{"compound": "Ca5SeS4", "space_group": "C2/m", "system": "Mn on Ca's site, in the growth that favours it most", "method": "ML-r2SCAN with HSE06 band edges", "remark": "further charges may be stable", "charge-state +1 formation energy (E_F at the VB maximum) [eV]": -0.26}
{"compound": "Y2Zr2Sn2N", "space_group": "I4/mmm, tetragonal", "method": "ML-DFT-r2SCAN", "rms Fermi velocity ⟨v_F²⟩^(1/2) [×10⁵ m/s]": 2.97}
{"compound": "Ca2Pt3Rh2", "space_group": "C2/m", "method": "ML-DFT-r2SCAN", "lowest Drude plasma frequency [eV]": 2.21}
{"compound": "HAl5Se8", "space_group": "C2", "method": "ML-DFT-r2SCAN", "θ_D (from mean phonon frequency) [K]": 484}
{"compound": "Zr5ZnBi3", "space_group": "P63/mcm, hexagonal", "method": "ML-DFT-r2SCAN", "VLT (10 nm film) [%]": 26.6}
{"compound": "HfNb2Ir3", "space_group": "P4/mmm, tetragonal", "method": "ML-DFT-r2SCAN", "imaginary part of the interband dielectric function at 0.75 eV": 28.3}
{"compound": "TmYO2(O2)", "space_group": "Cm, monoclinic", "method": "ML-DFT-r2SCAN", "maximum longitudinal g coefficient [mV m/N]": 23}
{"compound": "MgBeSeTe", "space_group": "R3m", "method": "ML-GW (G0W0 from r2SCAN)", "predicted E_g (with SOC) [eV]": 3.52}
{"compound": "V2Ru", "space_group": "P-3m1, trigonal", "method": "ML-DFT-r2SCAN", "product of resistivity and electron mean free path along the most favourable axis [×10⁻¹⁶ Ω m²]": 10.6}
{"compound": "KSb3O8", "space_group": "C2/m", "method": "ML-r2SCAN+U shifted to the HSE06 gap", "direct absorption coefficient at 589 nm [per μm]": 0.0}
{"compound": "ordered Ba0.8Sr0.2Sn", "space_group": "P4/mmm, tetragonal", "method": "ML-DFT-r2SCAN", "elastic tensor component C12 [GPa]": 22}
{"compound": "Sr2Au2Ta", "space_group": "Fdd2", "method": "ML-DFT-r2SCAN", "dielectric loss factor ε″ at 633 nm wavelength": 14.9}
{"compound": "Nd2S3(101) grown on MnF2(100)", "method": "ML-r2SCAN+rVV10", "closest atomic contact across the interface [Å]": 2.31}
{"compound": "Mg4Ir3Ag", "space_group": "R-3m", "method": "ML-DFT-r2SCAN", "imaginary part of the interband dielectric function at 0.75 eV": 37.6}
{"compound": "LiZn2AgF6", "space_group": "P21/c, monoclinic", "system": "300 K", "method": "ML-DFT-r2SCAN", "heat-carrier mean free path (median) [nm]": 6.5}
{"compound": "HfSiSe", "space_group": "P4/nmm", "method": "ML-DFT-r2SCAN", "vibrational Helmholtz free energy at 298 K [meV per atom]": -7}